hexagonal BaO12Sr2Y6 in P-6 by ML-r²SCAN, quasi-harmonic to first order => mean linear thermal expansion at 300 K by r2SCAN 10.1 10⁻⁶/K
monoclinic La3O18PdV2Y3 in Cc by ML-r²SCAN+U => bulk modulus 109 GPa
monoclinic O5SrZr2 in C2 by ML-hybrid DFT (HSE06) => static dielectric constant 27.6
tetragonal CeGe2Rh2 in I4/mmm, (001) surface plane by ML-DFT (r2SCAN) => adsorption energy of OOH by r2SCAN 1.90 eV
triclinic C9H7BN10 in P-1, nitrogen self-interstitial by ML-r²SCAN with HSE06 band edges (remark: further charges may be stable) => transition level above valence band (+1/0) 1.29 eV
monoclinic Ir2Si2Sn in C2/c, (11-1) surface plane by ML-RPBE => adsorption energy of H by RPBE -0.33 eV
Pt3Sn(111) on B-type pentoxide-structured Nb2O5(111) by ML-r²SCAN+rVV10 with HSE06 band edges => electron barrier 0.87 eV
trigonal AsCu3Mo3V2W in P3m1, (0001) surface plane by ML-DFT (r2SCAN) => work function 4.87 eV
triclinic F7O3Sc2TiTl3 in P-1 by ML-hybrid DFT (HSE06) => predicted band gap 3.97 eV
trigonal F6MgSrV in P-31c by ML-hybrid DFT (HSE06) => predicted band gap 3.66 eV
ZnMg3Sn2 in C2/m by ML-DFT (r2SCAN) => predicted band gap 0.00 eV
Ni3Ga2TiO8 in R-3m by ML-DFT (r2SCAN) => hole mass 2.87 m_e